## interface of Cd$_{0.5625}$Zn$_{0.4375}$Se with InP on a (110) GaAs substrate
ML-HSE06 + spin-orbit coupling results
remark: this method failed a lab check
conduction-band edge of InP above that of Zn$_{0.4375}$Cd$_{0.5625}$Se: 0.17 eV

## SnO$_{2}$ (P3$_{1}$21, no. 152), point defect $\mathrm{Al_{Sn}}$
ML-PBE0 results
remark: further charges may be stable
(−1/0) thermodynamic transition level above the valence band edge: 1.89 eV